ML-r2SCAN gives cubic Sr2V2O7 in Fd-3m a formation energy from the elements of -2.7 eV per atom.
ML-r²SCAN on a learned potential's paths predicts that Ho vacancy (V(Ho)) diffusion in orthorhombic BaHo2PtO5 in Pnma (ion charge: 3, path: the easiest) has a barrier height for migration of 2.8 eV.
an ML model of a dielectric-dependent hybrid + SOC predicts that BaSnO3/LaScO3 on SrHf0.75Ti0.25O3(001) (remark: this method failed a lab check) has a conduction band offset of the second layer with respect to the first layer of 3.4 eV.
ML-r²SCAN+rVV10 gives a-Si–C–H (75 at.% Si, 5 at.% C and 20 at.% H, 2.188 g/cc) (remark: a learned potential made the glass) an elastic modulus (E) of 96 GPa.
an ML model of the study of a defect (r²SCAN+rVV10, against HSE06's band edges) predicts that an As-for-Se substitution (As(Se)) in tetragonal MgCdSe2 in P-4m2 (remark: further charges may be stable) has a formation energy of the defect with the Fermi level at mid-gap, under growth conditions that favour it of 1.3 eV.
ML-r²SCAN+rVV10 predicts that monolayer PdS2 on Ir(110) has an unrelaxed work of adhesion of 2.7 J/m2.
ML-HSE06 predicts that Sn on Bi's site in SrBiO2Br in Cmcm (remark: further charges may be stable) has a (+/0) donor level above the valence band of 1.6 eV.
an ML model of the study of adsorption in HSE06 (starting from r²SCAN's structures) gives the (0001) surface of trigonal Pt3Sn5Sc in P3m1 an O adsorption energy (HSE06) of 0.9 eV.
ML-r2SCAN predicts that the (001) surface of monoclinic Ca2Ta6O15(TeO3)2 in C2/m (from the bulk band edges) has an ionisation energy of 6.6 eV.
ML-r2SCAN predicts that Sr14Sc3Ga21Pd33Rh7 in P-4m2 has a bulk modulus B of 96 GPa.
ML-r²SCAN+rVV10 gives rhombohedral Bi2Te3 in R-3m an average linear thermal expansion coefficient at room temperature of 13 10⁻⁶/K.
ML-r²SCAN+rVV10 with HSE06 band edges predicts that V(110) on ZrSiO4(100) (zircon structure) has an n-type SBH of 1.8 eV.
ML-r2SCAN predicts that monoclinic Li8Fe2CoNiS8 in P21 has a bulk modulus B of 46 GPa.
ML-HSE06 + SOC gives In0.125Ga0.875As0.625P0.375/MgS1−xTex (x = 0.125) on a (110) Ge substrate (remark: this method failed a lab check) a valence band offset of the first layer with respect to the second layer of 1.5 eV.
ML-r2SCAN gives the (20-23) surface of Ca in P63/mmc an electron work function of 2.8 eV.
ML-HSE06 + SOC predicts that InxAl1−xAs (x = 0.5)/Al0.625Ga0.375As0.4375P0.5625 on a (001) Si0.25Ge0.75 substrate (remark: this method failed a lab check) has a valence band offset of the first layer with respect to the second layer of 0.5 eV.
ML-HSE06 + SOC predicts that Si1−xGex (x = 0.34375)/Al0.625Ga0.375As0.6875P0.3125 on a (001) Si0.03Ge0.97 substrate (remark: this method failed a lab check) has a valence band offset of the first layer with respect to the second layer of 0.5 eV.
ML-r²SCAN with HSE06's shift gives a-Ca0.41Al0.29B0.3O1.295 (remark: a learned potential made the glass; this method failed a lab check) a predicted E_Tauc of 6.0 eV.
ML-r²SCAN with HSE06 band edges predicts that Ni2In on ZnS(001) (remark: this method failed a lab check) has an n-type SBH of 1.5 eV.
ML-r2SCAN gives rhombohedral Mg3Rh4Si in R-3m a shear modulus of 87 GPa.
ML-r2SCAN predicts that a copper diselenide/Ga2AsP(110) Schottky junction has an interface energy per unit area of 0.3 J/m2.
ML-r2SCAN predicts that Na3AsS3 in P213 (remark: without LO-TO splitting) has a highest phonon wavenumber at q = 0 (without LO–TO splitting) of 364 cm^-1.
ML-r2SCAN predicts that ZrNiRhIr in P4/mmm has a Drude plasma energy ħΩ_p of 5.4 eV.
ML-r²SCAN with HSE06 band edges gives an At-for-O substitution (At(O)) in monoclinic BiSbO4 in C2/c (in the growth that favours it most) (remark: further charges may be stable) a defect formation energy with EF halfway between the VBM and CBM of 3.4 eV.
ML-r²SCAN with HSE06's shift gives As37Ca6Nb20Zr37 metallic glass (remark: a learned potential made the glass; this method failed a lab check) a predicted E_Tauc of 2.7 eV.
ML-r²SCAN+rVV10 predicts that I-4 ZnIn2Se4(100) on P63mc ZnO(10-10) (remark: this method failed a lab check) has a work of separation W_sep of 0.5 J/m2.
ML-HSE06 + SOC predicts that In0.9375Ga0.0625P0.5Sb0.5/aluminum arsenide on a (001) InP substrate (remark: this method failed a lab check) has a conduction band offset of the second layer with respect to the first layer of 0.2 eV.
ML-r²SCAN+rVV10 gives trigonal Hf2NBr2 in P-3c1 a predicted bandgap of 0.0 eV.
ML-r2SCAN gives the (102) surface of tetragonal Pt2ZnFe in P4/mmm an electron work function of 4.9 eV.
an ML model of a dielectric-dependent hybrid + SOC gives Ba0.5Pb0.5Hf0.75Ti0.25O3/Y0.5Bi0.5Al0.25Sc0.75O3 on a (001) LaScO3 substrate (remark: this method failed a lab check) a valence band offset of the first layer with respect to the second layer of -0.3 eV.
ML-r²SCAN+rVV10 gives hexagonal CsBaBe3As3 in P-6 a formation energy from the elements of -0.6 eV per atom.
ML-r²SCAN with HSE06 band edges gives a Pb-for-Bi substitution (Pb(Bi)) in BGO (Bi4Ge3O12) (in the growth that favours it most) (remark: further charges may be stable) a defect formation energy with EF halfway between the VBM and CBM of 0.1 eV.